Estimated by a model fitted to DFT

{"formula": "cubic GaP (100) deposited on rhombohedral BaSnF6 (10-10)", "xc": "ML-r²SCAN+rVV10", "ideal work of separation [J m-2]": 0.39}
{"formula": "D0a Cu3Al (100) deposited on W5Si3-type V5Si3 (101)", "xc": "ML-r²SCAN+rVV10", "ideal work of separation [J m-2]": 3.44}
{"formula": "tetragonal TaAs (103) deposited on cubic YMg (110)", "xc": "ML-r²SCAN+rVV10", "ideal work of separation [J m-2]": 2.41}
{"formula": "cubic Ta3Al2C (100) deposited on cubic KBr (100)", "xc": "ML-r²SCAN+rVV10", "remark": "this method failed a lab check: work of separation", "ideal work of separation [J m-2]": 0.62}
{"formula": "face-centered cubic Th (111) deposited on W5Si3-type V5Si3 (101)", "xc": "ML-r²SCAN+rVV10", "ideal work of separation [J m-2]": 3.14}
{"formula": "monoclinic Pt3Si (110) deposited on cubic YMg (110)", "xc": "ML-r²SCAN+rVV10", "ideal work of separation [J m-2]": 3.77}
{"formula": "orthorhombic FeAl6 (001) deposited on L12 ThRh3 (110)", "xc": "ML-r²SCAN+rVV10", "ideal work of separation [J m-2]": 5.27}
{"formula": "Pmn21 Cu2MgSiS4(010) on Fm-3m BaO(100)", "xc": "ML-r²SCAN+rVV10", "ideal work of separation [J m-2]": 0.44}
{"formula": "CuAu-type NbIr (110) deposited on cubic Yb (111)", "xc": "ML-r²SCAN+rVV10", "ideal work of separation [J m-2]": 2.84}
{"formula": "rhombohedral CaCO3 (0001) deposited on SiO2 (101) [P41212]", "xc": "ML-r²SCAN+rVV10", "ideal work of separation [J m-2]": 2.47}
{"formula": "tetragonal Ca4Sb2O (001) deposited on cubic PbTe (100)", "xc": "ML-r²SCAN+rVV10", "ideal work of separation [J m-2]": 0.9}
{"formula": "cubic TiIr3 (111) deposited on orthorhombic CrB (021)", "xc": "ML-r²SCAN+rVV10", "ideal work of separation [J m-2]": 5.74}
{"formula": "R-3c Zr3O(0001) on P63/mmc Ho(0001)", "xc": "ML-r²SCAN+rVV10", "ideal work of separation [J m-2]": 2.98}
{"formula": "hexagonal TaSi2 (10-11) deposited on body-centered cubic Nb (111)", "xc": "ML-r²SCAN+rVV10", "ideal work of separation [J m-2]": 4.74}
{"formula": "cubic AcH2 (111) deposited on hexagonal Mg (0001)", "xc": "ML-r²SCAN+rVV10", "ideal work of separation [J m-2]": 1.09}
{"formula": "trigonal ZrS2 (0001) deposited on tetragonal NaMgAs (001)", "xc": "ML-r²SCAN+rVV10", "ideal work of separation [J m-2]": 0.51}
{"formula": "Im-3m Cr(110) on Fm-3m HfB12(110)", "xc": "ML-r²SCAN+rVV10", "ideal work of separation [J m-2]": 5.33}
{"formula": "orthorhombic PtSi (101) deposited on rhombohedral CuRhO2 (10-14)", "xc": "ML-r²SCAN+rVV10", "remark": "this method failed a lab check: work of separation", "ideal work of separation [J m-2]": 2.6}
{"formula": "α-B6O (0001) deposited on monoclinic SrAl4O7 (100)", "xc": "ML-r²SCAN+rVV10", "ideal work of separation [J m-2]": 1.58}
{"formula": "face-centered cubic Pd (111) deposited on face-centered cubic Pb (100)", "xc": "ML-r²SCAN+rVV10", "ideal work of separation [J m-2]": 2.85}
{"formula": "cubic Mo3Si (100) deposited on tetragonal Pt2Si (101)", "xc": "ML-r²SCAN+rVV10", "ideal work of separation [J m-2]": 3.79}
{"formula": "hexagonal YSF (10-10) deposited on tetragonal Ba2CaWO6 (001)", "xc": "ML-r²SCAN+rVV10", "ideal work of separation [J m-2]": 0.74}
{"formula": "hexagonal Co (0001) deposited on tetragonal SrCu2O2 (101)", "xc": "ML-r²SCAN+rVV10", "remark": "this method failed a lab check: work of separation", "ideal work of separation [J m-2]": 0.98}
{"formula": "Pm-3m LaSn3(111) on C2/m NbAs2(20-1)", "xc": "ML-r²SCAN+rVV10", "ideal work of separation [J m-2]": 1.63}